formula	space group	case	functional	remark	result
β-Ti	-	Ag in dilute solid solution	ML-r²SCAN	-	heat of solution from its element 0.20 eV
W3SnCo	Pm-3m, #221	neutral tungsten-site vacancy, W-rich	ML-r²SCAN	-	formation energy 0.77 eV
Sr6IrSb2	P-62m, #189	-	ML-r2SCAN+rVV10	-	estimated band gap 0.00 eV
Ru	P63/mmc, #194	As in dilute solid solution	ML-r²SCAN	-	heat of solution from its element 0.75 eV
Ti3Mn4GaH	Pmmm, #47	-	ML-GGA-PBEsol	-	bulk modulus 182 GPa
Tl5V3Hf12	P1, #1	-	ML-r2SCAN+U	-	formation energy -0.04 eV/atom
MnCoSi on top of AlN(000-1)	-	-	ML-r2SCAN with HSE06 band edges	this method failed a lab check	electron barrier 2.77 eV
Hf4Ga2C	Pbam, #55	(120) facet	ML-r²SCAN	-	surface energy 2.05 J/m2
glassy SrO–Al2O3–SiO2 (67.1 mol% SrO, 17.6 mol% Al2O3, 15.3 mol% SiO2)	-	-	ML-r²SCAN	a learned potential made the glass	formation energy -3.17 eV/atom
SrTbCuO2(BO3)	P4bm, #100	-	ML-r2SCAN+U	4f levels left out	estimated band gap 1.31 eV
BaMo in contact with amorphous ZrO2	-	-	ML-r²SCAN	a learned potential made the glass	unrelaxed work of separation 2.66 J/m²
melt-quenched amorphous Fe57Ni20P23 (at.%)	-	-	ML-r²SCAN	a learned potential made the glass	formation energy -0.17 eV/atom
Si0.84375Ge0.15625/Si0.9375Sn0.0625 on Si0.25Ge0.75(001)	-	-	ML-HSE06 + spin-orbit coupling	this method failed a lab check	hole barrier from the first layer into the second 0.01 eV
SnSe2(0001) on top of cubic C(100), fit 3	-	-	ML-r2SCAN+rVV10	this method failed a lab check	work of separation 1.08 J/m²
CsPbAlSe3	Aea2, #41	-	ML-r2SCAN+rVV10	-	formation energy -1.10 eV/atom
SiO2	I-42d, #122	nitrogen-on-oxygen substitution, in the growth environment that most promotes this defect	ML-r2SCAN with HSE06 band edges	further charges may be stable	formation energy with Fermi level in mid gap 2.63 eV